Estimates, from a fitted model

# ML-estimated effective mass [m₀]; ML-estimated enthalpy of formation ΔH_f [eV per atom]; ML-estimated volume per atom [Å³]
NiRb3I5: 5.7, -1.17, 42.8
As5Pd3S10: 0.79, -0.29, 22.1
Cd0.9Mn0.25In1.7Zr0.15O4 (Fd-3m, no. 227): 0.250, -1.90, 13.37
Cd2Si: 0.155, 0.02, 21.9
Ga3LuCa4O10: 0.445, -2.98, 13.56
RbPrTe3.4O0.6: 0.478, -1.35, 33.4
Zn0.8Hg0.2S: 0.197, -0.85, 20.8
Ga0.21Al0.79P: 0.368, -0.74, 20.4
AlBa3Sb2As: 0.61, -1.11, 36.0
HgFe2O4: 3.82, -1.34, 12.11
Cd7Te3Se4: 0.103, -0.62, 30.2
SbTeBr: 0.266, -0.33, 31.8
CaRbI3: 0.73, -1.82, 42.6
Zn0.3Cd2.7P2: 0.070, -0.22, 22.5
BeSiSb2: 0.353, -0.01, 24.0
P2S3: 1.42, -0.25, 23.1